Machine-learning estimates, not calculations

[ML-predicted HSE] α-quartz silica, P–Te defect pair (P_Si–Te_O): binding energy of the complex (neutral pair from neutral constituents, positive = bound) = 1.46 eV
[surrogate HSE] α-alumina, Se–Se defect pair (Se_O–Se_O): binding energy of the complex (EF at the VBM, positive = bound) = -0.95 eV
[surrogate HSE] cubic yttrium oxide (space group Ia-3), La–Cl defect pair (La_Y–Cl_i): binding energy of the complex ((La_Y-Cl_i) (q = 0) from La_Y (q = 0) + Cl_i (q = 0), positive = bound) = 0.24 eV
[surrogate HSE] wurtzite GaN (space group P63mc), In on Ga's site next to interstitial Cu: binding energy of the complex (EF at midgap, positive = bound) = 0.1 eV
[estimated HSE] magnesium oxide (space group Fm-3m), C–Li defect pair (C_Mg–Li_Mg): binding energy of the complex ((C_Mg-Li_Mg) (q = +1) from C_Mg (q = +2) + Li_Mg (q = -1), positive = bound) = 1.46 eV
[ML-predicted HSE] zinc-blende GaAs (space group F-43m), C on As's site next to Ga on As's site: binding energy of the complex (EF at the VBM, positive = bound) = 0.48 eV
[ML-HSE] β-silicon nitride, vacancy–vacancy defect pair (V_N–V_Si): binding energy of the complex (neutral pair from neutral constituents, positive = bound) = 5.27 eV
[ML-estimated HSE] C (space group Fd-3m), Sb on C's site next to a vacancy of C: binding energy of the complex (neutral pair from neutral constituents, positive = bound) = 12.13 eV